Machine-learning estimates, not calculations

According to ML-predicted HSE, the B_C–Si_C complex in cubic C (carbon) (Fd-3m) has a pairing energy for B_C^1- + Si_C^0 ⇌ (B_C–Si_C)^1- (positive means attraction) of -1.37 eV.
At the surrogate HSE level, the Cu_Y–K_i complex in cubic yttrium oxide shows a pairing energy for EF at the CBM (positive means attraction) of 0.97 eV.
According to ML-estimated HSE, Au on Si's site next to interstitial Ni in diamond cubic Si (Fd-3m) has a pairing energy for neutral defects (positive means attraction) of 0.64 eV.
According to surrogate HSE, the Y_Hf–Fe_i complex in monoclinic HfZrO4 (HZO) (Pc) (ordered mixed crystal) (remark: shallow levels aren't counted) has a (1+/0) defect level above the top of the valence band of 2.71 eV.
According to estimated HSE, the Sc_Cd–K_i complex in CdTe (cadmium telluride) has a pairing energy for neutral defects (positive means attraction) of -0.24 eV.
According to estimated HSE, the Si_Ge–Mn_i complex in Ge (germanium) has a pairing energy for Si_Ge^0 + Mn_i^1+ ⇌ (Si_Ge–Mn_i)^1+ (positive means attraction) of 0.13 eV.
At the ML-predicted r²SCAN level, Pd migration by the vacancy mechanism in TaN (P-6m2) (WC-type, on N's site, paired with a vacancy of N) shows a migration barrier of 4.77 eV.
According to ML-HSE, the Ti_La–Ti_La complex in A-lanthanum oxide has a pairing energy for Ti_La^1- + Ti_La^1- ⇌ (Ti_La–Ti_La)^2- (positive means attraction) of 0.22 eV.
According to estimated HSE, F on C's site next to Pd on Si's site in 4H-SiC (P63mc) (remark: shallow levels aren't counted) has a (1+/0) defect level above the top of the valence band of 1.66 eV.
According to surrogate HSE, the Sr_Al–F_i complex in AlAs (aluminum arsenide) has a pairing energy for Sr_Al^1- + F_i^1+ ⇌ (Sr_Al–F_i)^0 (positive means attraction) of 0.93 eV.
At the ML-HSE level, the As_N–Nb_B complex in cubic BN (boron nitride) (F-43m) shows a pairing energy for neutral defects (positive means attraction) of 0.68 eV.
At the ML-r²SCAN level, magnesium hopping between interstitial positions in monoclinic hafnium oxide (q = 0) shows a migration barrier of 2.35 eV.
According to ML-estimated HSE, Li on Be's site next to P on O's site in wurtzite BeO (P63mc) has a pairing energy for Li_Be^1- + P_O^3+ ⇌ (Li_Be–P_O)^2+ (positive means attraction) of 3.31 eV.
According to surrogate r²SCAN, tungsten hopping between interstitial positions in ordered crystalline IGZO (q = +2) has a migration barrier of 1.1 eV.
At the ML-HSE level, Ga on In's site next to Se on O's site in bixbyite In2O3 (Ia-3) (remark: shallow levels aren't counted) shows a (4+/2+) defect level above the top of the valence band of 0.84 eV.
According to ML-estimated HSE, Mg on Mo's site next to Ti on Mo's site in 2H-MoS2 (P63/mmc) has a pairing energy for Mg_Mo^0 + Ti_Mo^0 ⇌ (Mg_Mo–Ti_Mo)^0 (positive means attraction) of 0.65 eV.
According to estimated HSE, the V_Ga–O_i complex in monoclinic gallium oxide (remark: shallow levels aren't counted) has a (2+/1+) defect level above the top of the valence band of 1.04 eV.
At the estimated r²SCAN level, tungsten hopping between interstitial positions in cuprite cuprous oxide (q = +2) shows a migration barrier of 0.91 eV.
At the surrogate HSE level, N on O's site next to Ti on Si's site in Si2N2O (Cmc21) (remark: shallow levels aren't counted) shows an acceptor ionization energy (0/1−) of 2.02 eV.
According to surrogate r²SCAN, ruthenium hopping between interstitial positions in ZnO (zinc oxide) (q = +1) has a migration barrier of 0.95 eV.
At the ML-estimated HSE level, C on N's site next to interstitial vanadium (V, which isn't a vacancy) in wurtzite GaN (P63mc) (remark: shallow levels aren't counted) shows a (1+/0) defect level above the top of the valence band of 2.66 eV.
At the surrogate HSE level, B on Si's site next to S on O's site in HfSiO4 (I41/amd) shows a pairing energy for neutral defects (positive means attraction) of 2.13 eV.
At the ML-predicted HSE level, the C_S–F_S complex in tungstenite (tungsten disulfide) (P63/mmc) shows a pairing energy for C_S^1- + F_S^0 ⇌ (C_S–F_S)^1- (positive means attraction) of 0.94 eV.
At the ML-HSE level, the Mg_Zr–Na_Zr complex in m-zirconia shows a pairing energy for Mg_Zr^2- + Na_Zr^3- ⇌ (Mg_Zr–Na_Zr)^5- (positive means attraction) of -0.91 eV.
At the ML-HSE level, the N_As–P_Ga complex in GaAs (gallium arsenide) shows a pairing energy for N_As^0 + P_Ga^2+ ⇌ (N_As–P_Ga)^2+ (positive means attraction) of -0.3 eV.
According to ML-HSE, Mg on Ga's site next to Nb on Ga's site in zinc-blende GaP (F-43m) has a pairing energy for Mg_Ga^1- + Nb_Ga^0 ⇌ (Mg_Ga–Nb_Ga)^1- (positive means attraction) of 0.07 eV.
At the ML-estimated r²SCAN level, fluorine hopping between interstitial positions in tetragonal strontium titanate (q = -1) shows a migration barrier of 1.01 eV.
At the ML-estimated HSE level, the Ag_Zn–Zr_Zn complex in ZnSe (zinc selenide) shows a pairing energy for EF at midgap (positive means attraction) of 0.77 eV.
According to surrogate HSE, the Ca_Al–Fe_Al complex in AlN (aluminum nitride) has a pairing energy for Ca_Al^1- + Fe_Al^0 ⇌ (Ca_Al–Fe_Al)^1- (positive means attraction) of 0.16 eV.
According to ML-HSE, the Al_O–C_i complex in theta-alumina has a pairing energy for Al_O^3+ + C_i^1+ ⇌ (Al_O–C_i)^4+ (positive means attraction) of 1.34 eV.
At the estimated HSE level, the La_Ti–Li_Ti complex in anatase titanium dioxide (I41/amd) shows a pairing energy for La_Ti^1- + Li_Ti^3- ⇌ (La_Ti–Li_Ti)^4- (positive means attraction) of -0.07 eV.
At the ML-estimated r²SCAN level, helium hopping between interstitial positions in Pt (platinum) shows a migration barrier of 0.66 eV.